According to ML-r²SCAN+rVV10, In(101) bonded to Si-terminated V₃Si(111) (remark: this method failed a lab check) has an ideal work of separation of 2.26 J m-2. At the ML-r2SCAN level, amorphous Si44Al34Sr22 oxynitride with 13% N (remark: a learned potential made the glass) shows a formation energy of -2.84 eV/atom. At the ML-r2SCAN level, orthorhombic Cd₂SnGeN₄(010) (space group Pmn2₁) shows a VBM depth below vacuum of 4.84 eV. According to ML-r2SCAN, Ru₃Mg/amorphous Al₂O₃ (remark: a learned potential made the glass; this method failed a lab check) has an effective metal work function of 3.60 eV. According to ML-r²SCAN+rVV10, melt-quenched amorphous In₂₀Ge₁₇S₆₃ (remark: a learned potential made the glass) has a formation energy of -0.45 eV/atom. According to ML-r²SCAN+rVV10, rhombohedral RbYMgZnSeS₃ (space group R3m) has a modulus of elasticity in shear of 25.3 GPa. At the ML-r²SCAN+rVV10 with HSE06 band edges level, cubic AlAs(110) grown on trigonal Mg₃Nb₆O₁₁(112̄0) shows a valence band offset Ev(AlAs) − Ev(Mg₃Nb₆O₁₁) of -0.39 eV. According to ML-r²SCAN+rVV10, Cmcm SnSe(111) on Fm-3m Cu(100), fit 3 (remark: this method failed a lab check) has an ideal work of separation of 1.39 J m-2. At the ML-r2SCAN level, trigonal barium silver sulfide BaAg₂S₂(101̄3) (space group P3̄m1) shows a VBM depth below vacuum of 4.38 eV. According to ML-r²SCAN+rVV10, Ni in dilute solid solution in rhombohedral Bi (space group R3̄m) has a heat of solution with respect to the pure elemental solute of 1.80 eV. At the ML-r²SCAN+rVV10 level, the monolayer PtSe₂/Cd(0001) interface shows a work of adhesion W_adh for rigid separation of 0.57 J m-2. At the ML-r2SCAN level, monoclinic Sr₂ZnSiS₅(001) (space group P2₁) (from the bulk band edges) shows a VBM depth below vacuum of 5.61 eV. According to ML-r²SCAN+rVV10, orthorhombic GeS(100) (space group Pnma) (from the bulk band edges) has a VBM depth below vacuum of 4.98 eV. According to ML-r²SCAN+rVV10 with HSE06 band edges, the monolayer antimonene/Re(0001) interface (remark: this method failed a lab check) has an n-type barrier height of 0.76 eV. According to ML-r2SCAN, monoclinic In-Ni-Ba compound In₂NiBa₂ (space group C2/m) has a plasma energy ħω_p of 2.59 eV. At the ML-r2SCAN level, monoclinic Tb-Co-Sn compound TbCoSn₂ (space group P2₁/m) shows a plasma energy ħω_p of 2.65 eV. According to ML-r²SCAN+rVV10, melt-quenched amorphous 24.4In₂O₃·42.3MgO·29.5ZnO·3.8Ga₂O₃ (remark: a learned potential made the glass) has a formation energy of -2.05 eV/atom. According to ML-r2SCAN, BeTi on amorphous HfSiO4 with 7 O/nm² between them (remark: a learned potential made the glass; this method failed a lab check) has an effective metal work function of 4.03 eV. According to ML-r2SCAN, orthorhombic strontium gold nitride Sr₂AuN(041) (space group Cmcm) has an electron work function of 2.71 eV. According to ML-r²SCAN+U, triclinic BaAs₁₃O₁₈ (space group P1) has an average electron effective mass of 12.5 m₀. At the ML-HSE06 level, tetragonal CsTlAu₂Ge₂Se₆ (space group P4cc) shows an estimated bandgap energy of 2.24 eV. According to ML-r2SCAN, monoclinic copper gallium vanadium oxide Cu₈Ga₇VO₁₆(001) (space group C2/m) has a surface energy γ of 1.01 J m-2. At the ML-r²SCAN+rVV10 with HSE06 band edges level, tetragonal InGaSb₂(100) [zincblende (110)] grown on rhombohedral SrCN₂(011̄2), lattice match 2 shows a valence band offset Ev(InGaSb₂) − Ev(SrCN₂) of 2.04 eV. According to ML-r2SCAN, cubic lanthanum cobalt selenide LaCoSe₂ (space group Im3̄m) (remark: without LO-TO splitting) has a highest Γ-point phonon frequency of 214 cm-1. According to ML-r2SCAN, monoclinic BaGaSbO₅ (space group C2/c) has a total (electronic + ionic) dielectric constant of 11.2. According to ML-r2SCAN, Y3Ir3Sn8 (space group P41212) has a plasma energy ħω_p of 1.98 eV. At the ML-r2SCAN level, the a-SiO₂/holmium oxide/a-HfO₂ heterostructure (remark: a learned potential made the glass; this method failed a lab check; the HfO2 is largely crystalline) shows a Vth shift of -0.340 V. According to ML-r2SCAN, orthorhombic V-Ni-Ru compound V₄NiRu₅ (space group Cmcm) has a plasma energy ħω_p of 3.06 eV. According to ML-r²SCAN+rVV10, monoclinic Zn₂CdW₃Se₄S₂ (space group P2₁) has an estimated bandgap energy of 1.07 eV. At the ML-r2SCAN level, orthorhombic hafnium tantalum titanium nitride Hf₂TaTi₂N₆ (space group Cmcm) shows a modulus of elasticity in shear of 173 GPa. At the ML-r²SCAN+rVV10 level, Fe(110) on ZrSiO4(100) (zircon structure) (remark: this method failed a lab check) shows an ideal work of separation of 1.28 J m-2. At the ML-r²SCAN+rVV10 level, triclinic sodium gallium phosphide Na₆GaP₃(001) (space group P1̄) shows a surface energy γ of 0.45 J m-2.